Estimates from a network trained on simulations for real and hypothetical materials:

With ML-r2SCAN, we obtain for non-crystalline Si<sub>0.84</sub>La<sub>0.16</sub>O<sub>1.92</sub> (remark: a learned potential made the glass) a formation energy of -3.04 eV/atom. Calculations on amorphous Si73Au14Ta13 oxynitride with 29% N with ML-r2SCAN (remark: a learned potential made the glass) yield a formation energy of -2.17 eV/atom. Calculations on amorphous As71Ta29 oxynitride with 26% N with ML-r2SCAN (remark: a learned potential made the glass) yield a formation energy of -1.77 eV/atom. With ML-r2SCAN, we obtain for non-crystalline Ge<sub>0.59</sub>Y<sub>0.41</sub>O<sub>1.79</sub> (remark: a learned potential made the glass) a formation energy of -2.74 eV/atom. Calculations on non-crystalline silicon magnesium oxynitride (Mg/(Si+Mg) = 0.12, N/(N+O) = 0.34) with ML-r2SCAN (remark: a learned potential made the glass) yield a formation energy of -2.18 eV/atom. With ML-r2SCAN, we obtain for amorphous Se86Al8Sc6 oxide (remark: a learned potential made the glass) a formation energy of -1.66 eV/atom. With ML-r2SCAN+D3, we obtain for non-crystalline As<sub>0.27</sub>Te<sub>0.2</sub>Se<sub>0.53</sub> (remark: a learned potential made the glass) a formation energy of 0.03 eV/atom. Calculations on non-crystalline Si<sub>0.49</sub>Y<sub>0.45</sub>Ta<sub>0.06</sub>O<sub>1.8</sub> with ML-r2SCAN (remark: a learned potential made the glass) yield a formation energy of -3.33 eV/atom. Calculations on non-crystalline Si<sub>0.51</sub>La<sub>0.49</sub>O<sub>1.75</sub> with ML-r2SCAN (remark: a learned potential made the glass) yield a formation energy of -3.36 eV/atom. With ML-r2SCAN, we obtain for amorphous Sr49Ge44Ti7 oxynitride with 12% N (remark: a learned potential made the glass) a formation energy of -2.52 eV/atom. Calculations on amorphous Si57Y23Mg13Ti7 oxide with ML-r2SCAN (remark: a learned potential made the glass) yield a formation energy of -3.15 eV/atom. With ML-r2SCAN+D3, we obtain for non-crystalline Ge<sub>0.29</sub>As<sub>0.16</sub>Te<sub>0.08</sub>Se<sub>0.47</sub> (remark: a learned potential made the glass) a formation energy of -0.08 eV/atom. With ML-r2SCAN+D3, we obtain for non-crystalline Ga<sub>0.18</sub>Si<sub>0.04</sub>Te<sub>0.78</sub> (remark: a learned potential made the glass) a formation energy of -0.06 eV/atom. Calculations on non-crystalline As<sub>0.28</sub>Sb<sub>0.37</sub>Se<sub>0.35</sub> with ML-r2SCAN+D3 (remark: a learned potential made the glass) yield a formation energy of -0.03 eV/atom. Calculations on non-crystalline Ga<sub>0.08</sub>As<sub>0.47</sub>Se<sub>0.45</sub> with ML-r2SCAN+D3 (remark: a learned potential made the glass) yield a formation energy of -0.09 eV/atom. Calculations on non-crystalline silicon lanthanum oxynitride (La/(Si+La) = 0.47, N/(N+O) = 0.36) with ML-r2SCAN (remark: a learned potential made the glass) yield a formation energy of -2.62 eV/atom. With ML-r2SCAN, we obtain for non-crystalline Si<sub>0.68</sub>Y<sub>0.32</sub>O<sub>1.84</sub> (remark: a learned potential made the glass) a formation energy of -3.19 eV/atom. With ML-r2SCAN+D3, we obtain for non-crystalline Sb<sub>0.15</sub>Te<sub>0.56</sub>Se<sub>0.29</sub> (remark: a learned potential made the glass) a formation energy of 0.02 eV/atom. With ML-r2SCAN+D3, we obtain for non-crystalline Ga<sub>0.03</sub>Ge<sub>0.42</sub>Se<sub>0.14</sub>S<sub>0.41</sub> (remark: a learned potential made the glass) a formation energy of -0.22 eV/atom. Calculations on non-crystalline Si<sub>0.54</sub>Ti<sub>0.25</sub>Mg<sub>0.21</sub>O<sub>1.79</sub> with ML-r2SCAN (remark: a learned potential made the glass) yield a formation energy of -2.96 eV/atom. With ML-r2SCAN, we obtain for non-crystalline silicon magnesium titanium oxynitride (Mg/(Si+Mg+Ti) = 0.3, Ti/(Si+Mg+Ti) = 0.07, N/(N+O) = 0.36) (remark: a learned potential made the glass) a formation energy of -2.22 eV/atom. Calculations on non-crystalline Si<sub>0.08</sub>Te<sub>0.25</sub>S<sub>0.67</sub> with ML-r2SCAN+D3 (remark: a learned potential made the glass) yield a formation energy of -0.06 eV/atom. With ML-r2SCAN+D3, we obtain for amorphous As50Na5Si6Se32Te7 (remark: a learned potential made the glass) a formation energy of -0.05 eV/atom. Calculations on amorphous Sb19Si6Ga9Te38S28 with ML-r2SCAN+D3 (remark: a learned potential made the glass) yield a formation energy of -0.25 eV/atom. Calculations on non-crystalline Si<sub>0.5</sub>Sr<sub>0.28</sub>Al<sub>0.22</sub>O<sub>1.61</sub> with ML-r2SCAN (remark: a learned potential made the glass) yield a formation energy of -3.12 eV/atom. Calculations on non-crystalline Si<sub>0.51</sub>Y<sub>0.49</sub>O<sub>1.75</sub> with ML-r2SCAN (remark: a learned potential made the glass) yield a formation energy of -3.36 eV/atom. With ML-r2SCAN, we obtain for non-crystalline Si<sub>0.91</sub>Al<sub>0.09</sub>O<sub>1.96</sub> (remark: a learned potential made the glass) a formation energy of -2.92 eV/atom. Calculations on non-crystalline scandium silicon aluminum lanthanum oxynitride (Si/(Sc+Si+Al+La) = 0.42, Al/(Sc+Si+Al+La) = 0.08, La/(Sc+Si+Al+La) = 0.08, N/(N+O) = 0.31) with ML-r2SCAN (remark: a learned potential made the glass) yield a formation energy of -2.69 eV/atom. Calculations on non-crystalline Ge<sub>0.29</sub>Si<sub>0.15</sub>As<sub>0.09</sub>Se<sub>0.08</sub>S<sub>0.39</sub> with ML-r2SCAN+D3 (remark: a learned potential made the glass) yield a formation energy of -0.26 eV/atom. With ML-r2SCAN, we obtain for non-crystalline Ta<sub>0.43</sub>Mg<sub>0.31</sub>Si<sub>0.26</sub>O<sub>1.9</sub> (remark: a learned potential made the glass) a formation energy of -2.96 eV/atom. Calculations on non-crystalline As<sub>0.13</sub>Te<sub>0.1</sub>S<sub>0.77</sub> with ML-r2SCAN+D3 (remark: a learned potential made the glass) yield a formation energy of 0.04 eV/atom. Calculations on non-crystalline Si<sub>0.53</sub>La<sub>0.26</sub>Y<sub>0.21</sub>O<sub>1.77</sub> with ML-r2SCAN (remark: a learned potential made the glass) yield a formation energy of -3.34 eV/atom.